Predictions of a model fitted to DFT for known or invented materials:

Task: estimate the ML-r²SCAN+rVV10 result for cubic CdF2(110) deposited on tetragonal CuGaS2(101).
Answer: minimum distance across the interface d_min 1.89 Å

Task: estimate the ML-r²SCAN+rVV10 result for face-centered cubic Pt(111) deposited on TiO2(110) [P42/mnm], lattice match 2.
Answer: minimum distance across the interface d_min 2.06 Å

Task: estimate the ML-r²SCAN+rVV10 result for R-3m Pt2Te3(0001) on C2/c YNbO4(22-1).
Answer: minimum distance across the interface d_min 2.95 Å

Task: estimate the ML-r²SCAN+rVV10 result for cubic Na2Se(110) deposited on WC-type ZrTe(11-20).
Answer: minimum distance across the interface d_min 2.77 Å

Task: estimate the ML-r²SCAN+rVV10 result for cubic AlAs(110) deposited on cubic CaSnO3(110), lattice match 2.
Answer: minimum distance across the interface d_min 1.75 Å

Q: What does ML-r²SCAN+rVV10 give for monoclinic Ga2O3(100) deposited on tetragonal BaHfN2(001)?
A: The minimum distance across the interface d_min is 2.05 Å.

Task: estimate the ML-r²SCAN+rVV10 result for face-centered cubic Pt(110) deposited on CrB-type TaB(010).
Answer: minimum distance across the interface d_min 2.41 Å

Task: estimate the ML-r²SCAN+rVV10 result for tetragonal Sn(100) deposited on orthorhombic Ag2BaSnS4(100).
Answer: minimum distance across the interface d_min 2.71 Å

Task: estimate the ML-r²SCAN+rVV10 result for cubic BaF2(111) deposited on cubic Ba3SnO(100).
Answer: minimum distance across the interface d_min 2.58 Å

Task: estimate the ML-r²SCAN+rVV10 result for tetragonal TeO2(101) deposited on hexagonal Mg(0001).
Answer: minimum distance across the interface d_min 1.91 Å

Q: What does ML-r²SCAN+rVV10 give for R-3 ScCl3(0001) on P63/mmc Nb2AlC(0001)?
A: The minimum distance across the interface d_min is 2.56 Å.

Task: estimate the ML-r²SCAN+rVV10 result for hexagonal InN(10-10) deposited on ferroelectric orthorhombic HfO2(210).
Answer: minimum distance across the interface d_min 2.11 Å

Q: What does ML-r²SCAN+rVV10 give for orthorhombic TlF(100) deposited on chalcopyrite AgAlTe2(110)?
A: The minimum distance across the interface d_min is 3.03 Å.

Task: estimate the ML-r²SCAN+rVV10 result for cubic MgPd(110) deposited on cubic Si(100).
Answer: minimum distance across the interface d_min 2.36 Å

Task: estimate the ML-r²SCAN+rVV10 result for rhombohedral Ni3Se2(10-11) deposited on tetragonal Bi2O2Te(101).
Answer: minimum distance across the interface d_min 2.07 Å

Task: estimate the ML-r²SCAN+rVV10 result for D8m W5Si3(110) deposited on rutile-type CoF2(110).
Answer: minimum distance across the interface d_min 1.97 Å